Crystal	Space group	Functional	Longitudinal wave speed cL [km s⁻¹]
K18BiP5	Cmcm	ML-r²SCAN+rVV10	3.53
Si₄Th₅	#14	ML-DFT-r2SCAN	3.97
Al₁₇Pd₆Pr₆	#217	ML-DFT-r2SCAN	5.49
BaTa₂O₆ (barium metatantalate)	#129	ML-DFT-r2SCAN	6.20
Co₂GaGd	#51	ML-DFT-r2SCAN	4.24
Au₄Mo₃Zn	#47	ML-DFT-r2SCAN	4.18
B₂GdRu₃	#191	ML-DFT-r2SCAN	6.05
CuLaP₂Pd	#119	ML-DFT-r2SCAN	5.05
C₄In₂V₃	#12	ML-DFT-r2SCAN	6.27
CaRh2As2	I4/mmm	ML-DFT-r2SCAN	4.76
La5Zn3Cu6AgRh2	Pm	ML-DFT-r2SCAN	3.67
OSn₄	#221	ML-r²SCAN+rVV10	3.68
AuMg₄Zn₂	#65	ML-DFT-r2SCAN	4.34
MgNb₂O₄	#10	ML-DFT-r2SCAN	7.37
LaMg₂O₆Sb	#14	ML-DFT-r2SCAN	6.54
Os₂P₂Y	#129	ML-DFT-r2SCAN	5.31
Ba₆CoNi	#12	ML-r²SCAN+rVV10	2.17
Al₇Au₃Bi₆Nd₃Pd₅	#43	ML-DFT-r2SCAN	3.79
CaMgSb	#139	ML-r²SCAN+rVV10	4.85
Hg₂ZnZr	#129	ML-DFT-r2SCAN	3.34
CaNbAu5	I-4m2	ML-DFT-r2SCAN	3.51
B₈CsH₁₂PtS₈	#2	ML-r²SCAN+rVV10	2.65
O₆Si₂SrZn	#148	ML-DFT-r2SCAN	6.76
BiNd₅Pd₂	#140	ML-DFT-r2SCAN	3.09